Neural-network predictions (not calculations).

WY₇Na₇S₁₈ (P1) by ML-r²SCAN+rVV10 => incompressibility 46.7 GPa
Cu3Ga (Pmmn), (001) surface by ML-RPBE => adsorption energy of OH calculated with the RPBE functional 0.29 eV